A fitted model's guesses for known or invented materials (not calculations).

When a (221)-oriented tetragonal Th2Cu2Si surface in P4/mbm is calculated with ML-r2SCAN+rVV10, the surface energy σ is 1.5 J m-2.